Approximate values from a learned model for real and hypothetical materials (not simulated directly):

1. non-crystalline Ge$_{0.93}$Mg$_{0.07}$O$_{0.754}$N$_{0.784}$: ML-r2SCAN+rVV10 (remark: a learned potential made the glass) density 4.53 g/cm³
2. amorphous Ti53W31Al16: ML-r²SCAN (remark: a learned potential made the glass) density 8.68 g/cm³
3. a-Fe$_{66}$W$_5$B$_{29}$: ML-r²SCAN (remark: a learned potential made the glass) density 8.10 g/cm³
4. Cl$_6$FNb$_3$Se (P3m1, No. 156): ML-r2SCAN+rVV10 bulk modulus 30.9 GPa
5. non-crystalline Al$_{12}$Si$_{12}$As$_{33}$Te$_{43}$: ML-r2SCAN with HSE06's shift (remark: a learned potential made the glass; this method failed a lab check) estimated Tauc gap 1.00 eV
6. Co$_3$IrTi$_4$ (R-3m, No. 166): ML-r²SCAN estimated band gap 0.00 eV
7. Ag$_2$Lu$_3$Ni (P-3m1, No. 164): ML-r2SCAN+rVV10 shear modulus 35.9 GPa
8. Nb(110)/TiAl-terminated Ti$_3$AlN(001) stack: ML-r2SCAN+rVV10 (remark: this method failed a lab check) work of separation 3.43 J/m²
9. C$_2$Ge$_2$TiV$_3$(0001) surface (P3m1, No. 156): ML-RPBE adsorption energy of H by RPBE -1.02 eV
10. Dy$_{16}$O$_{40}$SeW$_7$ (P1, No. 1): ML-HSE (remark: 4f levels left out) estimated band gap 1.75 eV
11. GaHfZn$_2$Zr (Amm2, No. 38): ML-r²SCAN plasma frequency 3.52 eV
12. CdMgTe$_4$Zn$_2$ (I-42m, No. 121), Fe atom occupying a Mg lattice site (FeMg): ML-r2SCAN+rVV10 with HSE06 band edges (remark: further charges may be stable) transition level above valence band (+1/0) 0.39 eV
13. amorphous Fe62B24P10Zr4: ML-r²SCAN (remark: a learned potential made the glass) density 6.87 g/cm³
14. CdLi$_2$SnTe$_4$(103) surface (I-42m, No. 121): ML-RPBE adsorption energy of H by RPBE 0.34 eV
15. solid solution of thallium in aluminum at a temperature of 900 K: ML-r²SCAN free energy of segregation to grain boundaries -0.73 eV
16. Ga$_{0.875}$In$_{0.125}$As–InP heterointerface, (001) orientation, at the in-plane lattice constant of GaAs: ML-HSE06+SOC (remark: this method failed a lab check) hole barrier from the first layer into the second 0.34 eV